junction between AlSb₀.₇₅P₀.₂₅ and Mg₀.₉₃₇₅Zn₀.₀₆₂₅S grown on InP(001) by ML-HSE06 with spin–orbit coupling (remark: this method failed a lab check) => conduction-band edge of the second layer above that of the first layer 0.08 eV
ScSiO₂N in Pna2₁ by ML-r2SCAN => low-frequency dielectric constant 12.8